# Properties predicted by machine learning for materials that may not exist (not simulated directly)

The (001) surface of tetragonal HgTe$_{2}$ in P-42$_{1}$m, No. 113 was studied in ML-DFT-r2SCAN, where its ionization energy equals 5.11 eV.
The (100) surface of Ca3TeSe2 in Immm was studied in ML-r²SCAN+rVV10, where its ionization energy equals 4.83 eV.
The (001) surface of triclinic In$_{3}$AsSe$_{6}$ in P-1, No. 2 was studied in ML-r²SCAN+rVV10, where its ionization energy equals 5.80 eV.
Within ML-r²SCAN+rVV10, the (100) surface of KGaGeSe4 in I-4 is found to have an ionization energy of 6.03 eV.
Within ML-DFT-r2SCAN, the (10-10) surface of hexagonal MnWN$_{2}$ in P6$_{3}$/mmc, No. 194 is found to have an ionization energy of 4.35 eV.
The (0001) surface of trigonal ordered Mg$_{0.5}$Zn$_{0.5}$NiO$_{2}$ in P-3m1, No. 164 was studied in ML-r²SCAN+U, where its ionization energy equals 4.78 eV.
The (010) surface of YInAl2O6 in Pmc21 was studied in ML-r²SCAN+rVV10, where its ionization energy equals 6.82 eV.
The (02-1) surface of K4Bi2O5 in P-1 was studied in ML-r²SCAN+D4, where its ionization energy equals 3.84 eV.